Calculated results with some random noise added

According to approximate r²SCAN, V_In-mediated La_In diffusion in bixbyite indium oxide (Ia-3, #206) (q=-3) has a migration barrier (in all three dimensions) of 2.5 eV.

According to approximate HSE, V_O-mediated F_O diffusion in wurtzite zinc oxide (P6₃mc, #186) (q=+1) has a migration barrier (within the (0 0 1) plane) of 2.3 eV.

According to approximate r²SCAN, V_O-mediated F_O diffusion in α-quartz silica (P3₂21, #154) (q=+1) (remark: r2SCAN's barrier changed by +0.31 eV from the smaller supercell to the larger, so it may not be converged in the cell's size; The r2SCAN search in 72 sites also met a path whose top is at only about 4.1 eV; At the highest saddle the closed shell isn't the lowest electronic state) has a migration barrier (in all three dimensions) of 5.03 eV.

According to approximate HSE, Zn migration by the interstitial mechanism in La2O3 (P-3m1) (hexagonal, charge +2) (remark: The lowest form's or the saddle's largest moves, in the smaller cell and then in HSE06, add up to over 0.8 Å, so HSE06's value is less sure) has a migration barrier (within the (0 0 1) plane) of 0.53 eV.

According to approximate HSE, Ni migration by the interstitial mechanism in GaAs (F-43m) (zinc-blende, charge 0) has a migration barrier (in all three dimensions) of 0.48 eV.

According to approximate r²SCAN, V_Zr-mediated Si_Zr diffusion in rock-salt zirconium nitride (Fm-3m, #225) (remark: The lowest form has the vacancy as far from the guest as the definition allows, so they may repel, and be kept together only by the definition) has a migration barrier (in all three dimensions) of 2.69 eV.

At the approximate r²SCAN level, W hopping between interstitial positions in α-quartz germanium dioxide (P3₁21, #152) (q=+2) (remark: r2SCAN's barrier changed by +0.51 eV from the smaller supercell to the larger, so it may not be converged in the cell's size; In r2SCAN a form with the displaced host atom further from the guest, or the host further rearranged, lies up to 0.1 eV below the lowest compact form) shows a migration barrier (along [0 0 1]) of 1.97 eV.

At the approximate r²SCAN level, In hopping between interstitial positions in rhombohedral yttrium oxyfluoride (R-3m, #166) (q=+1) shows a migration barrier (within the (0 0 1) plane) of 1.25 eV.

At the approximate r²SCAN level, H migration by the interstitial mechanism in ZnTe (F-43m) (zinc-blende, charge +1) shows a migration barrier (in all three dimensions) of 0.02 eV.

At the approximate r²SCAN level, V_Ga-mediated Ge_Ga diffusion in zinc-blende gallium phosphide (F-43m, #216) (q=-2) shows a migration barrier (in all three dimensions) of 2.39 eV.

At the approximate r²SCAN level, V_Co-mediated Sn_Co diffusion in fluorite-type cobalt disilicide (Fm-3m, #225) (remark: In r2SCAN the search met a form with two or more host atoms on other elements' sites, 1.5 eV under the path's top) shows a migration barrier (in all three dimensions) of 2.8 eV.

According to approximate r²SCAN, V_O-mediated C_O diffusion in corundum alumina (R-3c, #167) (q=0) has a migration barrier (in all three dimensions) of 3.14 eV.